Estimates, from a fitted model

Columns: ML-estimated band gap [electronvolts]; ML-estimated Debye temperature [K]; ML-estimated static dielectric constant; ML-estimated Young's modulus [GPa]; ML-estimated linear thermal expansion coefficient [ppm/K]
RbIn3Se5 is 2.09 157 10.3 29 16.3
InAg2I5 is 2.50 98.6 7.0 16 18.6
SnSe0.67S0.3I0.021F0.009 is 0.94 193 35.7 44 16.5
GaAs0.36P0.64 is 2.07 398 11.6 130 5.4
GaClS is 3.87 214 7.3 32 17.9
Sc7O5F11 is 7.49 547 10.8 160 9.7
Ni0.98Cu0.02PdO3 is 1.50 462 11.5 190 9.2
Cs2Na0.9K0.1InCl6 is 4.84 193 7.2 30 33.0
Lu0.6Dy0.4VO4 [I41/amd] is 3.64 407 10.8 140 4.6
Ti0.9Ta0.1O2 is 3.30 654 61 240 7.7
Tl3PS3 is 2.02 121 24.2 17 23.7
Ge0.84Sn0.16S is 1.49 254 26.2 47 12.9
Ge0.9Sn0.1S is 1.51 259 23.5 48 13.3
Ba3Mg3N4 is 1.61 297 23.2 78 12.3
K2NdEr3Bi8S19 is 1.16 216 47.5 60 15.1
Cs2AgBiBr1.94I4.06 is 2.02 122 12.6 21 26.3
KGaS2 is 3.65 249 8.5 37 19.8
Ni3Ag5P4HO16 is 3.40 329 9.0 72 14.7
Na2Si3HgSe8 is 2.48 176 10.4 29 16.4
Cd0.3Ga0.8Sb0.7Te0.2 is 0.72 227 15.2 67 7.2
BeHg3Se4 is 0.74 177 19.1 52 6.1
BaScCuO3 [Cmcm] is 3.29 387 16.7 130 9.7
Rb2NaInCl6 is 4.65 205 7.1 28 32.6
EuGe2O5 is 2.76 432 11.1 150 8.1